Surrogate-model predictions

With ML-r²SCAN+rVV10, we obtain for the cubic ZnGa2O4(110)/B3 AlSb(110) interface an interface separation energy of 1.56 J/m².

With ML-r²SCAN+rVV10, we obtain for the hexagonal HfB2(10-11)/orthorhombic Ag3Sn(021) interface an interface separation energy of 2.12 J/m².